Approximate values from a learned model.

Task: estimate the ML-DFT (r2SCAN) result for Sr15Zn16P4Rh5 (P4/mmm).
Answer: cohesive energy 2.78 eV/atom

Task: estimate the ML-DFT (r2SCAN) result for triclinic RbB$_3$S$_5$ (P1).
Answer: cohesive energy 4.58 eV/atom

Q: What does ML-r2SCAN+rVV10 give for orthorhombic KAl$_2$GeAs (Pnma)?
A: The cohesive energy is 3.52 eV/atom.

Task: estimate the ML-DFT (r2SCAN) result for tetragonal Sc$_4$ZrCo$_5$ (I4/mmm).
Answer: cohesive energy 4.87 eV/atom

Task: estimate the ML-r2SCAN+rVV10 result for orthorhombic Pb$_2$H$_2$Cl$_2$Au$_2$N$_3$ (Pca2$_1$).
Answer: cohesive energy 3.51 eV/atom

Task: estimate the ML-DFT (r2SCAN) result for triclinic Zr$_7$OsO$_{16}$ (P1).
Answer: cohesive energy 7.28 eV/atom

Task: estimate the ML-DFT (r2SCAN) result for orthorhombic CuAgNi (Pmmm).
Answer: cohesive energy 3.65 eV/atom

Task: estimate the ML-DFT (r2SCAN) result for hexagonal CeMnP (P6$_3$/mmc).
Answer: cohesive energy 4.58 eV/atom

Q: What does ML-DFT (r2SCAN) give for tetragonal CaAg$_2$SbS$_4$ (I$\bar{4}$m2)?
A: The cohesive energy is 3.46 eV/atom.

Task: estimate the ML-r2SCAN+rVV10 result for Pd2YZrAs4 (P2/m).
Answer: cohesive energy 4.86 eV/atom

Task: estimate the ML-DFT (r2SCAN) result for cubic HfRhPdGa (F$\bar{4}$3m).
Answer: cohesive energy 5.48 eV/atom

Q: What does ML-DFT (r2SCAN) give for hexagonal BaAlGe (P$\bar{6}$m2)?
A: The cohesive energy is 3.72 eV/atom.

Task: estimate the ML-DFT (r2SCAN) result for cubic Lu$_2$Cr$_5$Bi$_3$S$_{10}$ (P$\bar{4}$3m).
Answer: cohesive energy 4.15 eV/atom

Q: What does ML-DFT (r2SCAN) give for monoclinic Cu$_2$InTeS$_2$ (Cc)?
A: The cohesive energy is 3.45 eV/atom.

Q: What does ML-DFT (r2SCAN) give for hexagonal V$_5$Ir$_3$O (P6$_3$/mcm)?
A: The cohesive energy is 6.15 eV/atom.

Task: estimate the ML-r2SCAN+rVV10 result for cubic Sc$_3$Te$_4$ (I$\bar{4}$3d).
Answer: cohesive energy 4.54 eV/atom

Q: What does ML-DFT (r2SCAN) give for PuPbO4 (R-3m, #166)?
A: The cohesive energy is 5.19 eV/atom.

Task: estimate the ML-DFT (r2SCAN) result for Bi2Ce5O13 (P-1).
Answer: cohesive energy 6.19 eV/atom

Task: estimate the ML-DFT (r2SCAN) result for La2Ni6GaSi (C2/m).
Answer: cohesive energy 4.79 eV/atom

Q: What does ML-r2SCAN+rVV10 give for tetragonal Sr$_3$PbS$_4$ (I4/mmm)?
A: The cohesive energy is 4.71 eV/atom.

Q: What does ML-DFT (r2SCAN) give for rhombohedral Sr$_6$La$_7$Ag$_7$Rh$_2$ (R$\bar{3}$m)?
A: The cohesive energy is 3.43 eV/atom.

Q: What does ML-DFT (r2SCAN) give for In6Ag2Te3As4Se (F-43m)?
A: The cohesive energy is 2.91 eV/atom.

Q: What does ML-r2SCAN+rVV10 give for tetragonal CsBeSb (I4/mmm)?
A: The cohesive energy is 2.78 eV/atom.

Q: What does ML-DFT (r2SCAN) give for CaCN2 (P63/mmc)?
A: The cohesive energy is 5.81 eV/atom.

Q: What does ML-DFT (r2SCAN) give for orthorhombic NiPt$_3$ (Cmmm)?
A: The cohesive energy is 5.51 eV/atom.

Q: What does ML-r2SCAN+rVV10 give for monoclinic Sr$_8$AuSe$_2$ (C2/m)?
A: The cohesive energy is 3.14 eV/atom.

Task: estimate the ML-r2SCAN+rVV10 result for orthorhombic Sr(IO$_3$)$_2$ (Fdd2).
Answer: cohesive energy 3.58 eV/atom

Task: estimate the ML-DFT (r2SCAN) result for monoclinic Cd$_2$Mg$_3$AgAs$_4$ (Cm).
Answer: cohesive energy 2.55 eV/atom

Q: What does ML-r2SCAN+rVV10 give for rhombohedral TaNiAs$_2$S$_3$ (R$\bar{3}$m)?
A: The cohesive energy is 4.67 eV/atom.

Task: estimate the ML-DFT (r2SCAN) result for monoclinic La$_3$Zn$_2$Ga$_4$ (Cm).
Answer: cohesive energy 3.56 eV/atom

Q: What does ML-DFT (r2SCAN) give for orthorhombic Ta$_9$Ti$_2$Ge (Cmcm)?
A: The cohesive energy is 7.15 eV/atom.

Q: What does ML-DFT (r2SCAN) give for rhombohedral Sn$_4$Eu$_3$BiO$_{14}$ (R$\bar{3}$m)?
A: The cohesive energy is 5.10 eV/atom.